{"formula": "tetragonal Hf2ONi", "sg": "P4/mmm", "xc": "ML-r2SCAN", "estimated band gap Eg [eV]": 0.00}
{"formula": "La3Au3Sb4", "sg": "I-4m2", "case": "interstitial Au", "xc": "ML-HSE06", "remark": "further charges may be stable", "charge-state transition level (1+/0) referenced to the VBM [eV]": 0.85}